ML estimates for real and hypothetical materials (not calculations)

potassium neptunium telluride KNpTe2 (space group R-3m) | ML-r2SCAN+rVV10 shifted to the HSE06 gap | estimated E_onset − E_g: 0.34 eV
Na2Tl4Au3I18Cl5 (space group C2/c) | ML-r2SCAN+rVV10 shifted to the HSE06 gap | estimated E_onset − E_g: 0.13 eV
strontium neptunium oxide SrNpO3 (space group Imma) | ML-r2SCAN shifted to the HSE06 gap | estimated E_onset − E_g: 0.20 eV
LaHgAsSe (space group R3m) | ML-r2SCAN+rVV10 shifted to the HSE06 gap | estimated E_onset − E_g: 0.13 eV
S7H10F6O4 (space group C2/c) | ML-r2SCAN+rVV10 shifted to the HSE06 gap | estimated E_onset − E_g: 0.04 eV
WB2S4 (space group P-6) | ML-r2SCAN+rVV10 shifted to the HSE06 gap | estimated E_onset − E_g: 0.62 eV
Gd2TlIO8 (space group C2/m) | ML-r2SCAN shifted to the HSE06 gap | estimated E_onset − E_g: 0.67 eV
Li3SbS4 (space group I-42m) | ML-r2SCAN+rVV10 shifted to the HSE06 gap | estimated E_onset − E_g: 0.19 eV
titanium palladium bismuth germanide Ti3Pd4Bi2Ge2 (space group I-42m) | ML-r2SCAN shifted to the HSE06 gap | estimated E_onset − E_g: 0.49 eV
Al3RuO6 (space group R-3c) | ML-r2SCAN shifted to the HSE06 gap | estimated E_onset − E_g: 0.09 eV
sodium palladium thallium oxide Na3PdTl3O8 (space group P21) | ML-r2SCAN shifted to the HSE06 gap | estimated E_onset − E_g: 0.63 eV
C16H10FSeOTe (space group P-1) | ML-r2SCAN+rVV10 shifted to the HSE06 gap | estimated E_onset − E_g: 0.06 eV